Estimates for ideal, clean interfaces

Task: estimate the ML-r2SCAN+rVV10 result for a TbMg(111)/CaMg2Sb2(0001) junction (remark: this method failed a lab check: work of separation).
Answer: ideal work of separation (W_sep) 1.4 J/m2